Machine-learning estimates, not calculations

B1 MgO, Cr–Cu defect pair (Cr(i)–Cu(i)) by estimated HSE06 → binding energy E_b for (Cr(i)-Cu(i))^{4+} from Cr(i)^{2+} + Cu(i)^{2+} (energy cost of separating the pair) -1.09 eV
wurtzite ZnO (space group P63mc), Na–Na defect pair (Na(Zn)–Na(Zn)) by ML-estimated HSE06 → binding energy E_b for Fermi energy at the conduction band edge (energy cost of separating the pair) -0.56 eV